Surrogate-model predictions.

With ML-r2SCAN with HSE06 band edges, we obtain for W at the Ta position in monoclinic InTaO4 (P2/c, #13) (remark: further charges may be stable) an acceptor level (-1/0) above Ev of 4.6 eV.